Estimates for ideal, clean interfaces

| Crystal | Theory | Remark | Result |
|---|---|---|---|
| film of tetragonal Nb5Te4(110) on orthorhombic FeSe2(010) | ML-estimated r2SCAN+rVV10 | this method failed a lab check: work of separation | ideal work of separation (W_sep) 0.62 J/m^2 |
| P63/mmc Hf(10-11) on Fm-3m InTe(111) | ML-estimated r2SCAN+rVV10 | - | ideal work of separation (W_sep) 2.38 J/m^2 |
| film of hexagonal NiSb(10-11) on tetragonal CoGa3(001) | ML-estimated r2SCAN+rVV10 | - | ideal work of separation (W_sep) 2.64 J/m^2 |
| P-4m2 InGaSb2(001) [zincblende (100)] on P4/nmm LiOH(001) | ML-estimated r2SCAN+rVV10 | - | ideal work of separation (W_sep) 0.36 J/m^2 |
| film of fcc Cu(110) on trigonal BaMg2P2(0001) | ML-estimated r2SCAN+rVV10 | this method failed a lab check: work of separation | ideal work of separation (W_sep) 1.71 J/m^2 |
| P-6m2 WC(10-10) on I41/amd Mo2N(101) | ML-estimated r2SCAN+rVV10 | - | ideal work of separation (W_sep) 5.26 J/m^2 |
| Ir(001)/Ta-terminated CuAl2-type Ta2B(001) interface | ML-estimated r2SCAN+rVV10 | this method has passed no lab check, and failed one on pairs that react | separation work 6.57 J/m^2 |
| Re(0001)/bismite-type Bi2O3(010) interface | ML-estimated r2SCAN+rVV10 | this method failed a lab check: a work of adhesion's change between two substrates | separation work 1.31 J/m^2 |
| film of hexagonal Co(0001) on cubic MgAu(110) | ML-estimated r2SCAN+rVV10 | - | ideal work of separation (W_sep) 2.73 J/m^2 |
| film of AlB2-type YSi2(11-20) on cubic FeRh(100) | ML-estimated r2SCAN+rVV10 | - | ideal work of separation (W_sep) 3.1 J/m^2 |
| film of orthorhombic AlTaO4(010) on orthorhombic BiF3(010) | ML-estimated r2SCAN+rVV10 | - | ideal work of separation (W_sep) 0.85 J/m^2 |
| film of fluorite-type NiSi2(111) on hexagonal Mo2GaC(0001) | ML-estimated r2SCAN+rVV10 | - | ideal work of separation (W_sep) 4.23 J/m^2 |
| film of hexagonal NiSb(10-10) on orthorhombic IrSi(011) | ML-estimated r2SCAN+rVV10 | - | ideal work of separation (W_sep) 1.68 J/m^2 |
| film of tetragonal Zr2Si(001) on hexagonal MoS2(0001) | ML-estimated r2SCAN+rVV10 | this method failed a lab check: work of separation | ideal work of separation (W_sep) 1.98 J/m^2 |
| film of hcp Os(0001) on α-Ta(110) | ML-estimated r2SCAN+rVV10 | - | ideal work of separation (W_sep) 6.09 J/m^2 |
| Pd(001) on BeAl2O4(100) (olivine structure) | ML-estimated r2SCAN+rVV10 | this method failed a lab check: a work of adhesion's change between two substrates | separation work 1.73 J/m^2 |